Machine-learning estimates, not calculations

## polar orthorhombic HfO2, 1NN complex of W substituting for Hf with Br occupying one O site
surrogate HSE06 results
binding energy of the neutral pair: 1.43 eV